crystal, space group, case, method, remark, result
Sr22Ta10O47, P1, -, ML-HSE06 hybrid DFT, -, estimated E_gap 4.88 eV
amorphous Sn15Si17Te64S4 (at.%), -, -, ML-r2SCAN+rVV10, a learned potential made the glass, Young's modulus E 19.3 GPa
SmPd2Ga3, P6/mmm, -, ML-r2SCAN meta-GGA, -, ΔEf -0.80 eV/atom
"film of orthorhombic LaInO3 (110) on cubic GaAs (100), lattice match 2", -, -, ML-r2SCAN+rVV10, this method failed a lab check, interface separation energy 1.35 J m⁻²
iridium triphosphide, Im-3, (100) surface plane, ML-RPBE, -, DFT-RPBE adsorption energy E_ads of C 3.10 eV
orthorhombic FeAl6 (001) on a cubic SiGe (110) substrate, -, -, ML-r2SCAN+rVV10 with HSE06 band edges, this method failed a lab check, electron Schottky barrier 0.77 eV
PdIn in contact with diamond (001), -, -, ML-r2SCAN meta-GGA, -, interfacial energy per unit area (γ_int) 4.72 J m⁻²
Pnma NiSi(111) on P-4m2 AlGaAs2(001) [zincblende (100)], -, -, ML-r2SCAN+rVV10, this method failed a lab check, interface separation energy 1.76 J m⁻²
amorphous Ge11Sb41Se48 (at.%), -, -, ML-r2SCAN+rVV10, a learned potential made the glass, per-atom formation energy -0.11 eV/atom
K9Pa2Co6AsO18, P-1, Zr_{Pa} defect, ML-r2SCAN with HSE06 band edges, further charges may be stable, E(0/1+) - E_VBM 0.70 eV
Ba8Mg3Mo6Se14O3, Cmm2, "interstitial Mg (Mg_{i}) diffusion, ion charge: 2, path: the easiest", ML-r2SCAN on a learned potential's paths, -, activation barrier for hopping 0.75 eV
Ba2ScGaS5, Pm, -, ML-r2SCAN meta-GGA, -, "κL (avg., isotopically pure, 300 K, r2SCAN-BTE) 2.02 W/(m K)"